Learned estimates of DFT results for real and hypothetical materials (not first-principles results):

Task: estimate the ML-r2SCAN result for V(Cd)^0 in Cd4TeSe3 [#160] (Cd-rich limit).
Answer: formation energy 2.41 eV

Task: estimate the ML-PBEsol result for Cd9Sb2As [#63].
Answer: estimated band gap 0.00 eV